These notes report only estimates from a machine-learned model of what the named methods would give, not calculations or measurements. Some random noise has been added.

The predicted relaxed separation work for the Sb (0001)/Ta-terminated ε-Fe2N-structured Ta2N (0001) junction incorporating an amount of phosphorus equivalent to 1.11 ML (remark: this method has passed no lab check, and failed one on pairs that react), using surrogate r2SCAN+rVV10, is 0.9 J/m2.
Surrogate r2SCAN+rVV10 puts the work of separation after relaxation for Mo (110) deposited over a sheet density of 1.2e15 chlorine atoms per cm² on TaN-terminated ε-Fe2N-structured Ta2N (11-21) (remark: this method has passed no lab check, and failed one on pairs that react) at 1.0 J/m2.
The surrogate r2SCAN+rVV10 result for the relaxed separation work (lower of the values for leaving the impurity on the film or on the substrate) of wurtzite-structured ZnO (10-10) coated with Os (0001), with 0.62 ML of hydrogen at the boundary (remark: this method failed a lab check: a work of adhesion's change between two substrates) is 1.2 J/m2.
For a layer of Pb (111) on a substrate of Nb-terminated aluminium diboride-structured NbB2 (0001) with zirconium at a dose of 1.1e15 cm^-2 sandwiched between them (remark: not checked against measurements), the relaxed work of separation (impurity left on the energetically preferred surface) expected from surrogate r2SCAN is 1.89 J/m2.
With exchange and correlation described by surrogate r2SCAN, the work of separation for the Nb (110)/FeB-structured HfSi (210) stack with fluorine impurities at 3.8e14 cm⁻² between the layers (remark: not checked against measurements) is about 2.1 J/m2.
Q: What is the surrogate r2SCAN relaxed film-substrate work of separation for orthorhombic perovskite-structured LaGaO3 (120) covered first with chlorine at a coverage of 0.88 ML and then with In (101) (remark: not checked against measurements)? A: 0.4 J/m2.
With exchange and correlation described by surrogate r2SCAN+rVV10, the relaxed film-substrate work of separation for Ru (0001) on delafossite-structured PdCoO2 (01-12) with manganese impurities at 7.3e14 cm⁻² where the two meet (remark: this method has passed no lab check, and failed one on pairs that react) is 3.1 J/m2.
We consider Pb (111) on rock salt-structured NaCl (110) with 1.0e15 chromium atoms per square centimetre between them (remark: not checked against measurements), for which the surrogate r2SCAN impurity-modified work of separation is 0.35 J/m2.
Applied to Cu (001) deposited over 6.8e14 fluorine atoms per square centimetre on ruthenium diboride-structured RuB2 (110) (remark: not checked against measurements), surrogate r2SCAN gives the relaxed adhesion energy (work per area to split the interface, minimized over which surface keeps the impurity) as about 0.52 J/m2.
Surrogate r2SCAN work of separation after relaxation for Au (001) on Ru-terminated caesium chloride-structured RuSi (111) with an amount of sulfur equivalent to 1/3 ML where the two meet (remark: not checked against measurements): about 0.7 J/m2.
Entry for the Rh (111)/rhombohedral perovskite-structured LaAlO3 (10-14) boundary decorated with 2.5 carbon atoms per square nanometre (remark: not checked against measurements): surrogate r2SCAN relaxed work of separation (impurity left on the energetically preferred surface) = 0.93 J/m2.
Result for the interface between Co (0001) and CrB-structured VB (111) containing 0.43 ML of chlorine (remark: this method has passed no lab check, and failed one on pairs that react), surrogate r2SCAN+rVV10 level, separation energy per unit area (after relaxation, impurity kept on the side that minimizes the energy): 0.8 J/m2.
